Learned estimates of DFT results for materials that may not exist (not first-principles results).

* Sc7Si2Te2 [Pa-3]: ML-r²SCAN+rVV10 shear modulus 45.5 GPa
* VPdO$_2$ [P$\bar{6}$2m]: ML-r²SCAN+U (remark: without LO-TO splitting) highest zone-center phonon frequency 695 cm⁻¹
* SrTiO$_3$(100) (Pm$\bar{3}$m)/Bi$_2$Te$_2$Se(0001) (R$\bar{3}$m) heterointerface: ML-r²SCAN+rVV10 with HSE06 band edges valence offset (film less substrate) -1.25 eV
* PbInCl$_3$ [Pnma]: ML-r²SCAN+rVV10 mean electron effective mass 0.73 electron masses
* TiPbO$_4$ [Cmmm], temperature: 300: ML-r²SCAN+rVV10 mean lattice thermal conductivity with one isotope of each element at 300 K by the Boltzmann equation in r2SCAN 10.2 W/(m K)
* a-(Nb$_2$O$_5$)$_{0.271}$(ZrO$_2$)$_{0.414}$(Y$_2$O$_3$)$_{0.157}$(SiO$_2$)$_{0.157}$: ML-r²SCAN with HSE06's shift (remark: a learned potential made the glass; this method failed a lab check) predicted Tauc gap 4.48 eV
* GaCr(YO$_3$)$_2$ (10$\bar{1}$4) surface [R$\bar{3}$], from the bulk band edges: ML-HSE06 ionization potential 6.80 eV
* film of Os(0001) on SrMoO$_4$(001): ML-r²SCAN+rVV10 with HSE06 band edges electron barrier 1.17 eV
* B₂CDyRh₂ [I4/mmm]: ML-r²SCAN plasma frequency 4.79 eV
* CoIBr [I2$_1$2$_1$2$_1$]: ML-r²SCAN+rVV10 hole mass 2.18 m_e
* crystalline NbAlN$_2$/amorphous HfSiO$_4$: ML-r²SCAN (remark: a learned potential made the glass) unrelaxed work of separation 2.01 J/m²
* C2/c LuNbO4(110) on Fd-3m MgAl2O4(100): ML-r²SCAN+rVV10 with HSE06 band edges valence offset (film less substrate) 0.57 eV
* AuAl$_2$(111)–ML WSi$_2$N$_4$ interface: ML-r²SCAN+rVV10 unrelaxed work of separation 0.30 J/m²
* C$_2$H$_{11}$N$_9$O$_8$ [Cc]: ML-r²SCAN+rVV10 bulk modulus 22.8 GPa
* TlVO(SO4)2 [P212121], Cl on O's site: ML-r²SCAN with HSE06 band edges (remark: further charges may be stable) transition level above valence band (+1/0) 1.61 eV
* GaAs(110) contacted by V$_3$B$_2$: ML-r²SCAN with HSE06 band edges (remark: this method failed a lab check) electron barrier 0.48 eV